These calculated values have been blurred a little, so none is exact

C on O's site next to Mg on Hf's site in monoclinic HfO2 [P21/c] was studied in approximate HSE06, where its E(+/0) - E_VBM equals 3.13 eV.